Task: estimate the ML-r2SCAN result for PbPt(PaO₄)₂ [C2/m].
Answer: predicted electronic band gap 1.51 eV

Q: What does ML-r2SCAN+rVV10 give for GaAlP2S8 [P-4]?
A: The predicted electronic band gap is 2.73 eV.